Surrogate-model predictions

Task: estimate the estimated r²SCAN+rVV10 result for the Ga(010)–fluorite-type CaF2(111) interface (remark: this method failed a lab check: a work of adhesion's change between two substrates).
Answer: work of separation 0.3 J/m²